Machine-learning estimates for real and hypothetical materials (not calculations).

Calculations on Ga6GeMg3Os in Fddd, no. 70 with ML-HSE06 yield an estimated bandgap of 0.0 eV.

Calculations on Ba2Ga3Ir4Sn in P-6, no. 174 with ML-r2SCAN yield a formation enthalpy of -0.5 eV per atom.

Calculations on Pd_i migration in Ag4Ba4PdPt2 in C2/m, no. 12 (path: the easiest) with ML-r2SCAN on a learned potential's paths yield an activation energy for migration of 0.6 eV.

Calculations on BiCsNa2 in Fm-3m, no. 225 with ML-r2SCAN+rVV10, quasi-harmonic to first order yield a mean linear thermal expansion coefficient at room temperature from r2SCAN of 38 ppm/°C.

Calculations on Dy2PbPt2(101) in P4/mbm, no. 127 with ML-r2SCAN yield an electron work function of 3.6 eV.

With ML-HSE06, we obtain for La2Ti3O9 in P63/m a static εr of 18.

Calculations on Mg4Ag5Mn2 in P2/m with ML-r2SCAN yield a plasma frequency ωp of 4.6 eV.

With ML-r2SCAN, we obtain for a-S44Sb24Te16Se16 (remark: a learned potential made the glass) a dielectric constant κ (static) of 21.

With ML-r2SCAN+rVV10, we obtain for PdScAlTe5 in P-42c a compression modulus of 38 GPa.

With ML-HSE06, we obtain for Ni3O5Sr2 in Cmmm, no. 65 an estimated bandgap of 2.8 eV.

Calculations on IrLi2Zn3(10-10) in P6_3/mmc, no. 194 with ML-RPBE yield a N adsorption energy (RPBE) of 0.6 eV.

Calculations on a-Se43Ge39Ti18 with ML-r2SCAN (remark: a learned potential made the glass) yield a dielectric constant κ (static) of 22.

With ML-r2SCAN+rVV10, we obtain for C2H7ClN4O4S in P-1 an average electron effective mass of 7 m₀.

Calculations on a Hf2Pd/GaP(110) Schottky junction with ML-r2SCAN with HSE06 band edges (remark: this method failed a lab check) yield an n-type SBH of 1.0 eV.

With ML-HSE06, we obtain for In2VBr2Cl4 in I4/mmm an estimated bandgap of 2.2 eV.

Calculations on a-HfO2-SiO2-Y2O3 (21.7 mol% SiO2 and 8.7 mol% Y2O3, balance HfO2) with ML-r2SCAN+rVV10 (remark: a learned potential made the glass) yield a mass per unit volume of 7.4 g/cm3.

Calculations on the B-ended AlB2(0001)–Ta(110) interface with ML-r2SCAN+rVV10 (remark: this method failed a lab check) yield a work of separation (WoS) of 5.7 J m-2.

With ML-r2SCAN+rVV10 with HSE06 band edges, we obtain for ML SnS supported on Tl(0001) (remark: this method failed a lab check) an n-type SBH of 0.6 eV.

Calculations on the β-(AlxGa1−x)2O3 (x = 0.625)/β-(AlxGa1−x)2O3 (x = 0.25) heterojunction grown on β-Al0.75In0.5Ga0.75O3(−201) with an ML model of a dielectric-dependent hybrid+SOC (remark: this method failed a lab check) yield a CBO (second layer relative to the first layer) of -0.7 eV.

With ML-r2SCAN, we obtain for Nb2Ni4PdRh2 in P4/nmm an intrinsic resistivity at 300 K of 23 uOhm cm.

Calculations on a neutral missing Se atom (VSe) in BSc6Se5 in C2/m, no. 12 (Se-rich limit) with ML-r2SCAN yield a defect formation enthalpy ΔHf of 4.4 eV.

Calculations on Be12Th2Y4Zr in Cm, no. 8 with ML-r2SCAN yield a formation enthalpy of -0.1 eV per atom.

Calculations on B5Ba3ClH2Na2O18S2 in C2/c, no. 15 with ML-r2SCAN yield a hole effective mass of 14 m₀.

Calculations on Ni67Hf21B12 amorphous alloy with ML-r2SCAN (remark: a learned potential made the glass) yield a mass per unit volume of 10.8 g/cm3.